Ag1 Cd1 Sr1 in No. 62 / ML-r2SCAN meta-GGA / lowest bulk plasmon energy 7.9 eV
Be14SiGe3O22 in P21 / ML-HSE06 hybrid DFT / estimated Eg (direct) 6.71 eV
Sr3PN in Pmc21 / ML-r2SCAN+rVV10 / estimated Eg (direct) 1.31 eV
B1 La1 Mn7 Si4 in No. 71 / ML-r2SCAN meta-GGA / reflectivity for light of wavelength 633 nm 51.0 %
Au4 Hf1 Sc1 in No. 12 / ML-r2SCAN meta-GGA / average sound speed v_avg 2.16 km s⁻¹
Dy1 Mo1 Rh1 Se5 in No. 42 / ML-HSE06 hybrid DFT (remark: 4f levels left out) / estimated Eg (direct) 1.09 eV
Mg2 Pt9 Rh3 Ta1 Y21 in No. 164 / ML-r2SCAN meta-GGA / elastic stiffness C44 30.6 GPa
AlLaRhGa in Amm2 / ML-r2SCAN meta-GGA / λ × ρ0 17.4 ×10⁻¹⁶ Ω m²
PdGe3 in Cmce / ML-DFT (PBEsol) / density 7.63 g/cm³
In2 Pt9 Zr1 in No. 166 / ML-r2SCAN meta-GGA / lowest bulk plasmon energy 19.2 eV
Mg3 Mn1 N3 in No. 129 / ML-r2SCAN meta-GGA / max. atomic moment 2.07 Bohr magnetons
C16H16 in P-4n2 / ML-r2SCAN+rVV10 / effective hole mass along the crystallographic c axis 3.7 m₀